Surrogate-model predictions

compound  theory  remark  result
Fd-3m LuIr2(111) on R-3c Ti2O3(11-20)  surrogate r2SCAN+rVV10  -  interface separation energy 2.72 J m-2
Cr(110) (Im-3m)/ScPt3(110) (Pm-3m) stack  surrogate r2SCAN+rVV10  -  interface separation energy 5.3 J m-2
MgAu(110) (Pm-3m)/V5Si3(100) (I4/mcm) stack  surrogate r2SCAN+rVV10  -  interface separation energy 2.73 J m-2
Al(100) (Fm-3m)/CdCN2(01-12) (R-3m) stack  surrogate r2SCAN+rVV10  this method failed a lab check: work of separation  interface separation energy 0.72 J m-2
P4/mmm TaRu(101) on P4/mmm FeNi(001)  surrogate r2SCAN+rVV10  -  interface separation energy 5.08 J m-2
LiPd(10-10) (P-6m2)/WN(10-10) (P-6m2) stack  surrogate r2SCAN+rVV10  -  interface separation energy 2.11 J m-2
HoTl(110) (Pm-3m)/Ti3O(0001) (P-31c) stack  surrogate r2SCAN+rVV10  -  interface separation energy 3.1 J m-2
NiAl(110) on Zr-ended SrZrO3(010) (orthorhombic perovskite structure)  surrogate r2SCAN+rVV10  this method failed a lab check: a work of adhesion's change between two substrates  work of interfacial separation per unit area 1.29 J m-2